LaSn$_5$ [P4/mmm, tetragonal], (103) surface | ML-RPBE | RPBE E$_{ad}$(NH) 0.26 eV
Ti$_3$O [R-3c, rhombohedral], (11-23) surface | an ML model of the study of adsorption in HSE06 (starting from r2SCAN's structures) | H adsorption energy (HSE06) -1.43 eV